Surrogate-model predictions

Within ML-predicted r2SCAN+rVV10, Pm-3m BaZrO3(110) with a Pm-3m YZn(100) overlayer (remark: this method failed a lab check: work of separation) is found to have a work of separation of 2.1 J/m2.

Within ML-predicted r2SCAN+rVV10, Fm-3m LaMg3(100) with a P6_3/mmc Pt2Si3(10-10) overlayer is found to have a work of separation of 2.6 J/m2.